Rough figures, taken from calculations and perturbed at random

Q: What does approximate r²SCAN give for diffusion of the Ge_Al-V_Al complex in Al (aluminum)?
A: The energy barrier for three-dimensional migration is 0.46 eV.